Learned estimates of DFT results for real and hypothetical materials

We ran ML-r2SCAN on a-Ti₀.₇₃Pb₀.₁₅W₀.₁₂Ox (remark: a learned potential made the glass) and found that its static dielectric constant is 28.

When O9Te2V2 [Cc, #9] is calculated with ML-HSE06, the electronic permittivity is 4.9.

We ran ML-r2SCAN with HSE06 band edges on the O_i defect in In2O6Sr3 [I4/mmm, #139] (under the most favorable growth conditions for the defect) (remark: further charges may be stable) and found that its formation energy with Fermi level in mid gap is 0.7 eV.

We ran ML-r2SCAN+rVV10 on ML MoSe2 supported on Ta2Se and found that its unrelaxed work of separation is 0.3 J/m².

We ran ML-HSE06 with spin–orbit coupling on the junction between Cd0.125Zn0.875O and Al0.9375Ga0.0625N (substrate: AlN(10−10)) (remark: this method failed a lab check) and found that its electron barrier from the first layer into the second is 1.7 eV.

We ran ML-r2SCAN on Ta2Zn [I4/mmm, #139] and found that its bulk modulus is 179 GPa.

When the Br_O defect in N2O3Ti3 [Cm, #8] is calculated with ML-HSE06 (remark: further charges may be stable), the transition level above valence band (+1/0) is 2.9 eV.

When a MgO3Zn(001) slab [C2/m, #12] is calculated with ML-r2SCAN, the adsorption energy of H by r2SCAN is -0.3 eV.

When Na dissolved in Al at 500 K is calculated with ML-r2SCAN, the free energy of segregation to grain boundaries is -0.8 eV.

When AgB5S8 [Pmma] is calculated with ML-r2SCAN+rVV10, the bulk modulus is 71 GPa.

We ran ML-HSE06 on the Cl_Se defect in Be4Po3Se [R3m, #160] (remark: further charges may be stable) and found that its transition level above valence band (+1/0) is 1.4 eV.

When the junction between In0.9375Ga0.0625As and Al0.375Ga0.625As0.0625Sb0.9375 (substrate: InP(110)) is calculated with ML-HSE06 with spin–orbit coupling (remark: this method failed a lab check), the electron barrier from the first layer into the second is 0.9 eV.